Q: What does ML-r2SCAN+rVV10 give for AlGeTe3 [R-3, #148] (temperature: 300)?
A: The mean lattice thermal conductivity with one isotope of each element at 300 K by the Boltzmann equation in r2SCAN is 4.0 W/(m K).

Task: estimate the ML-r2SCAN result for LiSmH2C5S6 [R-3m, #166] (at 300 K).
Answer: isotopically pure lattice thermal conductivity 0.90 W/(m K)

Task: estimate the ML-r2SCAN result for Ge2Mg4O7 [P63mc, #186] (temperature: 300).
Answer: mean lattice thermal conductivity with one isotope of each element at 300 K by the Boltzmann equation in r2SCAN 8.2 W/(m K)

Task: estimate the ML-r2SCAN result for Cr2W2O9 [P21/c, #14].
Answer: mean lattice thermal conductivity with one isotope of each element at 300 K by the Boltzmann equation in r2SCAN 13.3 W/(m K)

Q: What does ML-r2SCAN+rVV10 give for Ba4SiP4 [P42/nmc] (at 300 K)?
A: The isotopically pure lattice thermal conductivity is 2.10 W/(m K).

Task: estimate the ML-r2SCAN result for Cu2AgB2PS6 [P3c1] (at 300 K).
Answer: isotopically pure lattice thermal conductivity 1.18 W/(m K)

Q: What does ML-r2SCAN+rVV10 give for MnTeSO3 [P61] (at 300 K)?
A: The isotopically pure lattice thermal conductivity is 1.52 W/(m K).

Q: What does ML-r2SCAN give for Sr6ZrO8 [Fm-3m, #225]?
A: The mean lattice thermal conductivity with one isotope of each element at 300 K by the Boltzmann equation in r2SCAN is 4.7 W/(m K).

Task: estimate the ML-r2SCAN+U result for MgNiHf2O6 [Cmmm, #65] (at 300 K).
Answer: isotopically pure lattice thermal conductivity 8.9 W/(m K)

Task: estimate the ML-r2SCAN+rVV10 result for Cs2Zn3S4 [Ibam, #72] (at 300 K).
Answer: isotopically pure lattice thermal conductivity 1.76 W/(m K)

Task: estimate the ML-r2SCAN+rVV10 result for SrLiCaAlF8 [R3].
Answer: mean lattice thermal conductivity with one isotope of each element at 300 K by the Boltzmann equation in r2SCAN 1.70 W/(m K)

Q: What does ML-r2SCAN give for Li3Sc(BO3)2 [P21/c, #14] (at 300 K)?
A: The isotopically pure lattice thermal conductivity is 5.1 W/(m K).